Update: Ag₈Se₆Si ML-estimated Debye temperature is 154 K.
IIRC the ML-estimated formation energy of intermetallic NbAl₁.₃₆Cu₀.₆₄ (space group P6₃/mmc) is around -0.44 eV atom⁻¹.
K₂Pd(HO)₆ (space group R-3) has an ML-estimated a-axis length of 9.98 ångströms.
intermetallic K₄Pb₂₃    ML-estimated shear modulus    11.1 gigapascals